Rough figures, taken from calculations and perturbed at random.

The short answer is that the approximate r²SCAN+rVV10 rigid work of separation for single-layer SnS in contact with VSe₂ is 0.3 J/m2.
At the approximate r²SCAN+rVV10 level, the rigid work of separation for single-layer phosphorene in contact with TaS₂ is 0.11 J/m2.
In the case of single-layer HfS₂ in contact with Y (0001), the rigid work of separation from approximate r²SCAN+rVV10 is 2.8 J/m2.
Checked the approximate r²SCAN+rVV10 rigid work of separation for single-layer SnO in contact with TiSe₂ and got 0.49 J/m2.
We consider ZrO₂ with a crystalline NbWC₂ metal gate, with 7 interfacial O atoms per nm² (remark: a learned potential made the glass), for which the approximate DFT-r2SCAN unrelaxed work of adhesion is about 2.44 J/m2.
Our approximate r²SCAN+rVV10 estimate of the rigid work of separation for monolayer HfS2 on Al(111) is 0.04 J/m2.
Question: For HfO₂ with a Lu metal gate (remark: a learned potential made the glass), what is the unrelaxed work of adhesion in approximate DFT-r2SCAN? Answer: 3.8 J/m2.
Applied to single-layer MoSe₂ in contact with W (110), approximate r²SCAN+rVV10 gives the rigid work of separation as about 1.0 J/m2.
Approximate DFT-r2SCAN | HfO₂ with a crystalline CuTa metal gate, with 2 interfacial O atoms per nm² (remark: a learned potential made the glass) | unrelaxed work of adhesion | 3.28 J/m2
Modelling ZrO₂ with an Au₃Ga metal gate (remark: a learned potential made the glass) with approximate DFT-r2SCAN, one finds that the unrelaxed work of adhesion is 1.4 J/m2.
For monolayer PdSe2 on Al(111) (remark: the sheet didn't stay whole), we find the approximate r²SCAN+rVV10 rigid work of separation to be about 2.30 J/m2.
Approximate r²SCAN+rVV10 rigid work of separation for monolayer α-In2Se3 (tetrahedral In down) on VN(100): about 0.87 J/m2.
When Al₂O₃ with a crystalline Cu₃Nb metal gate, with 2 interfacial O atoms per nm² (remark: a learned potential made the glass) is treated with approximate DFT-r2SCAN, the unrelaxed work of adhesion is 3.24 J/m2.
Method: approximate DFT-r2SCAN; property: unrelaxed work of adhesion; structure: ZrO₂ with a crystalline Mo₃Ru metal gate (remark: a learned potential made the glass); value: 2.64 J/m2.
We consider monolayer PdS2 on Ta(110) (remark: the sheet didn't stay whole), for which the approximate r²SCAN+rVV10 rigid work of separation is 6.0 J/m2.
Within approximate DFT-r2SCAN, the unrelaxed work of adhesion for HfO₂ with a FeW metal gate (remark: a learned potential made the glass) comes to about 2.85 J/m2.
